At the ML-r2SCAN meta-GGA level, the zirconium oxide Zr₃O (space group Cmmm, no. 65) shows a modulus of rigidity (G) of 76 GPa.
At the ML-r2SCAN+rVV10 level, the barium magnesium zirconium oxide BaMg₂Zr₂O₇ (space group I4/mmm, no. 139) shows a modulus of rigidity (G) of 100 GPa.
At the ML-r2SCAN meta-GGA level, In3Ga4BiO12 (space group P21) shows a modulus of rigidity (G) of 74 GPa.
At the ML-r2SCAN meta-GGA level, intermetallic Ir₅Zn (space group P4/mmm, no. 123) shows a modulus of rigidity (G) of 167 GPa.
According to ML-r2SCAN meta-GGA, intermetallic TaCr₅W₁₀ (space group P6̄m2, no. 187) has a modulus of rigidity (G) of 136 GPa.
According to ML-r2SCAN meta-GGA, intermetallic Pd₈Au₂Hg (space group Amm2, no. 38) has a modulus of rigidity (G) of 40.6 GPa.
According to ML-r2SCAN meta-GGA, the calcium yttrium nitride Ca₂Y₃N₄ (space group R3̄m, no. 166) has a modulus of rigidity (G) of 31.8 GPa.
According to ML-r2SCAN+U, Li₄Pb₃Ni₃Nb₂O₁₆ (space group Cm, no. 8) has a modulus of rigidity (G) of 55 GPa.
At the ML-r2SCAN+U level, CdAs₂O₄ (space group I4₁/a, no. 88) shows a modulus of rigidity (G) of 20.7 GPa.
According to ML-r2SCAN meta-GGA, ordered Zr₀.₅Ti₀.₅Ga₃ (space group Im3̄m, no. 229) has a modulus of rigidity (G) of 52 GPa.
At the ML-r2SCAN+rVV10 level, the hafnium telluride Hf₂Te₃ (space group R3m, no. 160) shows a modulus of rigidity (G) of 25.6 GPa.
At the ML-r2SCAN meta-GGA level, the nickel rhodium tungsten sulfide Ni₂₅Rh₆WS₃ (space group P1, no. 1) shows a modulus of rigidity (G) of 77 GPa.